Estimated by a model fitted to DFT

surrogate r2SCAN+rVV10 gives cubic SrZrO3(100) grown on cubic SrCl2(111) a work of separation of 0.58 J/m². surrogate r2SCAN+rVV10 predicts that tetragonal CoPt(100) grown on fcc Au(110) has a work of separation of 3.14 J/m². surrogate r2SCAN+rVV10 predicts that Ir(111) on B-terminated W2B(001) (remark: this method has passed no lab check, and failed one on pairs that react) has a work of separation of 4.67 J/m². surrogate r2SCAN+rVV10 gives P4/mmm BaNb4O6(001) on P-3m1 Li2CeP2(0001) (remark: this method failed a lab check: work of separation) a work of separation of 1.06 J/m².